Estimates from a network trained on simulations for real and hypothetical materials (not first-principles results).

| crystal | symmetry | system | theory | remark | result |
|---|---|---|---|---|---|
| LaAuGa3 | I4mm | - | ML-r²SCAN | - | electrical resistivity at 300 K 20.3 μΩ cm |
| GeTe2S5 | Pba2 | - | ML-r2SCAN+rVV10 | - | enthalpy of formation -0.05 eV/atom |
| Ca2OCl2 | R-3m | (01-18) surface | ML-r²SCAN | - | surface formation energy 0.36 J/m^2 |
| Sr (001)–LiYF4 (112) (scheelite structure) interface | - | - | ML-r2SCAN+rVV10 with HSE06 band edges | - | Schottky barrier height for electrons 1.97 eV |
| Y6Sb5Te | C2/m | - | ML-r2SCAN+rVV10 | - | enthalpy of formation -1.47 eV/atom |
| amorphous Sr0.42Si0.35Ge0.23O1.58 | - | - | ML-r2SCAN+rVV10 | a learned potential made the glass | modulus of elasticity 61 GPa |
| Y3Sc2Rh3 | Cmcm | - | ML-r²SCAN | - | enthalpy of formation -0.74 eV/atom |
| Ti6In4Ga2O21 | C2/c | - | ML-GGA-PBEsol | - | K0 177 GPa |